Machine-learning estimates, not calculations

cubic Ta(110)/tetragonal MgF2(101) interface | estimated r2SCAN+rVV10 (remark: this method failed a lab check: work of separation) | work of separation per unit area: 1 J m⁻²
P63/mmc Co(10-11) on C2/m Ni3Sn4(100) | estimated r2SCAN+rVV10 | work of separation per unit area: 3.1 J m⁻²
hexagonal PtSn(10-11)/orthorhombic K2PtS2(011) interface | estimated r2SCAN+rVV10 (remark: this method failed a lab check: work of separation) | work of separation per unit area: 0.9 J m⁻²
tetragonal NbIr(110)/cubic Au(110) interface | estimated r2SCAN+rVV10 | work of separation per unit area: 3.4 J m⁻²
cubic Co2MnSi(110)/cubic Nb(100) interface | estimated r2SCAN+rVV10 | work of separation per unit area: 4.1 J m⁻²
Fm-3m Cu(111) on I4/mmm TiAl3(001) | estimated r2SCAN+rVV10 | work of separation per unit area: 3.5 J m⁻²
cubic AlP(100)/tetragonal LaOCl(001) interface | estimated r2SCAN+rVV10 | work of separation per unit area: 0.4 J m⁻²
Pm-3m VRh3(100) on P-4m2 Ga2AsP(100) [zincblende (110)] | estimated r2SCAN+rVV10 (remark: this method failed a lab check: work of separation) | work of separation per unit area: 3.2 J m⁻²
cubic TbAs(100)/rhombohedral KErTe2(10-14) interface | estimated r2SCAN+rVV10 (remark: this method failed a lab check: work of separation) | work of separation per unit area: 0.7 J m⁻²
orthorhombic Pt2Ge3(100)/orthorhombic Ru5Si3(010) interface | estimated r2SCAN+rVV10 | work of separation per unit area: 3.4 J m⁻²
hexagonal V2GaC(0001)/cubic LaMg(100) interface | estimated r2SCAN+rVV10 | work of separation per unit area: 2.7 J m⁻²
cubic Ag(110)/hexagonal TaGe2(10-10) interface | estimated r2SCAN+rVV10 | work of separation per unit area: 2.2 J m⁻²
tetragonal ZnCN2(110)/orthorhombic KAuO2(011) interface | estimated r2SCAN+rVV10 | work of separation per unit area: 0.5 J m⁻²
cubic RuAl(100)/hexagonal LiNbO2(0001) interface | estimated r2SCAN+rVV10 (remark: this method failed a lab check: work of separation) | work of separation per unit area: 1.4 J m⁻²
cubic YH2(111)/cubic RhSi(111) interface | estimated r2SCAN+rVV10 | work of separation per unit area: 3.2 J m⁻²
hexagonal Ni3N(0001)/rhombohedral Al2O3(0001) interface | estimated r2SCAN+rVV10 (remark: this method failed a lab check: work of separation) | work of separation per unit area: 2.1 J m⁻²
Nb-terminated NbB2(0001) (aluminium diboride structure) with a Re(0001) overlayer | estimated r2SCAN+rVV10 (remark: this method has passed no lab check, and failed one on pairs that react) | interface separation energy: 5.6 J m⁻²
rhombohedral CsICl2(01-12)/hexagonal MoS2(0001) interface | estimated r2SCAN+rVV10 | work of separation per unit area: 0.2 J m⁻²
cubic PrH2(111)/tetragonal Hf5Te4(110) interface | estimated r2SCAN+rVV10 | work of separation per unit area: 1.1 J m⁻²
P-6m2 LiPd(10-10) on Pnma PtGe(011) | estimated r2SCAN+rVV10 | work of separation per unit area: 2.5 J m⁻²
TiO2(101) (anatase structure) with a Fe(110) overlayer | estimated r2SCAN+rVV10 (remark: this method failed a lab check: a work of adhesion's change between two substrates) | interface separation energy: 1.5 J m⁻²
hexagonal NbB2(10-11)/monoclinic Ni3Sn4(100) interface | estimated r2SCAN+rVV10 | work of separation per unit area: 2.7 J m⁻²
TiSi(210) (FeB structure) with a Re(0001) overlayer | estimated r2SCAN+rVV10 (remark: this method has passed no lab check, and failed one on pairs that react) | interface separation energy: 4.2 J m⁻²
tetragonal CuAlS2(110)/cubic CdSe(110) interface | estimated r2SCAN+rVV10 | work of separation per unit area: 0.4 J m⁻²